We used a machine-learned model to estimate what the named method would give for every value below; these are not calculations or measurements. Some random noise has been added.

Turning to a defect pair of substitutional aluminum on the cerium site and substitutional nickel on the cerium site in fluorite ceria, the ML-HSE06 Eb for neutral defects (positive means attraction) amounts to about 0.7 eV.
Checked the ML-r²SCAN+rVV10 work of separation for the indium(101)/fluorite-type cobalt disilicide (110) junction incorporating 5.0e14 H atoms per square centimetre (remark: this method has passed no lab check, and failed one on pairs that react) and got about 1.3 J m-2.
Modelling the chromium (bcc)/germanium(001) heterointerface hosting substitutional C (remark: an idealized interface) with ML-r²SCAN, one finds that the segregation energy (dopant energy at the best interface site minus that inside the semiconductor) is about -1.2 eV.
This section concerns the (In_Ti + Co_i) complex in anatase (titanium(IV) oxide), whose complex binding energy (energy cost of separating the pair) for neutral pair from neutral constituents in ML-HSE06 is 3.2 eV.
